Approximate values: calculated results with some random noise added.

Estimated segregation energy relative to the bulk for B for Si in plane 2 (site 4, with 1 Ti and 4 Si as neighbours) at a contact of amorphous Ti0.50Si0.50 on Si, sample 15 (approximate r2SCAN (VASP, relaxed)): about -0.1 eV.
Method: approximate PBE0; property: pair binding energy (positive means attraction) for Si_Y⁻¹ + V_Y⁻³ ⇌ (Si_Y-V_Y)⁻⁴; structure: a defect pair of an Y-site vacancy and Si incorporated on the Y sublattice in C-type O3Y2 (remark: the host may rearrange around Si_Y–v_Y(-4); Si_Y–v_Y(-4) may not be converged); value: about 0.3 eV.
The approximate r2SCAN meta-GGA functional places the energy barrier for three-dimensional migration for diffusion of B-site Be via B vacancies in BN (F-43m, #216, zinc-blende, -4 charge state) (remark: The guest and the vacancy have formal charges of one sign, so they may repel, and be kept together only by the definition) at 3.70 eV.
In this work, the valence-band offset ΔE_v (barrier for holes) for a-Nb2O5 deposited on WSe2 monolayer (remark: a learned potential made the glass; this method failed its lab check) at the approximate r2SCAN with hybrid band edges level is about 4.28 eV.
With exchange and correlation described by approximate HSE06 hybrid DFT, the energy of segregation to the interface from within Si0.75Ge0.25 for an interfacial C_Ge or C_Si defect in the Si0.75Ge0.25/Si(110) heterostructure (1.19 x 10^14 cm^-2) (remark: the alloy is an ordered stand-in) is 0.01 eV.
The approximate r2SCAN+rVV10 result for the ideal work of separation of Pm-3m SrTl(110) on Cmcm Zr3AlN(001) is 1.43 J m⁻².
Note that the approximate dielectric-dependent hybrid + SOC conduction band offset ΔE_c (positive if lower in KTa0.5Nb0.5O3) for KTaxNb1−xO3 (x = 0.5)/BiInO3 grown on KTaO3(001) (remark: this method failed a lab check: barrier for electrons) is about 1.21 eV.
The Schottky barrier height for holes for ScRh on SiGe(001) (remark: this method failed its lab check), according to approximate r2SCAN with HSE06 band edges, is about 0.0 eV.
